| Compound | Space group | Method | Remark | Result |
|---|---|---|---|---|
| (1 1 1)-oriented Nd3BiO6 surface | Ia-3, no. 206 | ML-r2SCAN+rVV10 | 4f levels left out | ionization potential 4.73 eV |
| (1 1 -1)-oriented C19H14N2O4 surface | P-1, no. 2 | ML-r2SCAN+rVV10 | - | surface energy 0.14 J/m2 |